Predictions of a model fitted to DFT (not simulated directly):

formula; symmetry; system; functional; remark; result
Ca5Sb3 on β-Ga2O3(100); -; -; ML-r2SCAN with HSE06 band edges; this method failed a lab check; hole Schottky barrier 4.14 eV
ZrGaGe; No. 129; -; ML-DFT-r2SCAN; -; bulk modulus −V(∂P/∂V) 109 GPa
Sr4Al5; No. 67; -; ML-DFT-r2SCAN; -; root mean square (RMS) electron velocity on the Fermi surface 3.46 ×10⁵ m/s
Cs2ZrH6; No. 40; -; ML-r2SCAN+SOC; -; r²SCAN bandgap including SOC 3.20 eV
KCuNiF6; Pnma; -; ML-DFT-HSE06; -; estimated Eg^dir 2.43 eV
AgGaS2; No. 122; antisite S on the Ga sublattice, under the most favorable growth conditions for the defect; ML-r2SCAN with HSE06 band edges; further charges may be stable; E_f(q = -1, EF = E_VBM) 3.34 eV
ZrAlNiZn; F-43m; -; ML-DFT-r2SCAN; -; normalized volume derivative of the magnetic moment, (V/M)(dM/dV) 3.57
K2PdF6; No. 225; -; ML-r2SCAN+rVV10; -; ρ_calc 3.57 g cm⁻³
InPd5Zr2; I4/mmm; -; ML-DFT-r2SCAN; -; 400–700 nm absorption cross section per volume of a sphere in water in the small-particle limit 11.1 μm²/μm³
Ta2NbFe3Ir3Rh3; P4mm; -; ML-DFT-r2SCAN; -; maximum spin moment within an atomic sphere 2.97 μ_B
Sr3MoN4; No. 61; at a temperature of 300 K; ML-DFT-r2SCAN; -; specific-heat-weighted anharmonic phonon linewidth in percent of frequency 2.56
LaZr16Tl7O48; No. 136; -; ML-DFT-r2SCAN; -; Young modulus 186 GPa